Estimated by a model fitted to DFT

surrogate r2SCAN+rVV10 run on Pm-3m ErMg(100) on I41/amd Sn(101) finished: work of separation W_sep = 2.53 J/m2